Machine-learning estimates, not calculations

- α-Al2O3, zinc atom occupying an aluminum site next to a lithium interstitial: ML-estimated HSE06 binding energy (positive if they attract) (Zn_Al(+1) + Li_i(+1) → Zn_Al–Li_i(+2)) -0.05 eV
- α-quartz SiO2, Fe at a site normally held by Si adjacent to C on the O sublattice: surrogate HSE06 charge-conserving binding energy for C_O(+2) + Fe_Si(-1) → C_O–Fe_Si(+1) 4.54 eV
- polar orthorhombic HfO2, interstitial Li atom as a nearest neighbour of a single O vacancy: ML-estimated HSE06 fixed-charge binding energy for v_O(+2) + Li_i(+1) → v_O–Li_i(+3) -0.02 eV
- wurtzite AlN, La_Al-O_N pair: ML-HSE06 binding energy associated with La_Al(0) + O_N(-1) → La_Al–O_N(-1) 1.22 eV
- Si-I, interstitial N atom adjacent to a single Al atom replacing Si: ML-predicted HSE06 binding energy with pair and constituents neutral 1.64 eV
- wurtzite GaN (P63mc), complex of B substituting for Ga and Ba on the Ga site: ML-predicted HSE06 binding energy for all-neutral constituents 1.18 eV
- monoclinic ZrO2, Ba_Zr-W_Zr complex: ML-predicted HSE06 binding energy for Ba_Zr(-2) + W_Zr(+1) → Ba_Zr–W_Zr(-1) 0.7 eV
- bixbyite In2O3, Ag on In's site next to Si on O's site: ML-HSE06 binding energy when E_F lies at the host's own trapped hole's level 2.19 eV
- 3C-SiC, Zn_C substitutional defect next to the Ge_C substitutional defect: ML-HSE06 binding energy for all-neutral constituents 0.46 eV
- bixbyite Y2O3, complex of iron in place of one yttrium atom and zirconium at an yttrium site: estimated HSE06 binding energy (positive if they attract) (between neutral defects) 2.46 eV
- zincite (ZnO), Cu replacing a Zn atom next to Nb substituting for Zn: estimated HSE06 binding energy evaluated at the valence band's top -0.04 eV
- zinc-blende InP, Zn substituting for In and Nb on the In sublattice on neighbouring sites: ML-estimated HSE06 binding energy associated with Nb_In(+2) + Zn_In(-1) → Nb_In–Zn_In(+1) 0.59 eV